Surrogate-model predictions (not first-principles results).

1. amorphous La49Fe46Ta5 oxide: ML-r²SCAN+rVV10 (remark: a learned potential made the glass) formation energy -3.1 eV/atom
2. amorphous Hf62Ba21Co17 oxide: ML-r²SCAN+rVV10 (remark: a learned potential made the glass) formation energy -3.4 eV/atom
3. amorphous Al69Hf18Si7Mo6 oxynitride with 8% N: ML-r²SCAN+rVV10 (remark: a learned potential made the glass) formation energy -3.1 eV/atom
4. melt-quenched amorphous LaTaHfOx (La:Ta:Hf = 44:31:25): ML-r²SCAN+rVV10 (remark: a learned potential made the glass) formation energy -3.6 eV/atom
5. melt-quenched amorphous Al-Hf-Ca-O-N (cation ratio Al:Hf:Ca = 43:36:21, N/(N+O) = 0.5): ML-r²SCAN+rVV10 (remark: a learned potential made the glass) formation energy -2.4 eV/atom
6. melt-quenched amorphous Hf-Sc-O-N (cation ratio Hf:Sc = 77:23, N/(N+O) = 0.15): ML-r²SCAN+rVV10 (remark: a learned potential made the glass) formation energy -3.4 eV/atom
7. melt-quenched amorphous GePbOx (Ge:Pb = 62:38): ML-r²SCAN+rVV10 (remark: a learned potential made the glass) formation energy -1.6 eV/atom
8. amorphous Ge22Si31Se47: ML-r²SCAN+rVV10 (remark: a learned potential made the glass) formation energy -0.2 eV/atom
9. melt-quenched amorphous Si-Ca-B-Al-O-N (cation ratio Si:Ca:B:Al = 40:22:20:18, N/(N+O) = 0.1): ML-r²SCAN+rVV10 (remark: a learned potential made the glass) formation energy -2.8 eV/atom
10. melt-quenched amorphous B–C (4 at.% B and 96 at.% C, mass density 2.369 g cm⁻³): ML-r²SCAN+rVV10 (remark: a learned potential made the glass) formation energy 0.6 eV/atom
11. a-Co–Al–Fe–P (49 at.% Co, 33 at.% Al, 9 at.% Fe and 9 at.% P): ML-r2SCAN meta-GGA (remark: a learned potential made the glass) formation energy -0.2 eV/atom
12. melt-quenched amorphous K–Ge–N–H (26 at.% K, 38 at.% Ge, 30 at.% N and 6 at.% H, mass density 2.807 g cm⁻³): ML-r²SCAN+rVV10 (remark: a learned potential made the glass) formation energy -0.2 eV/atom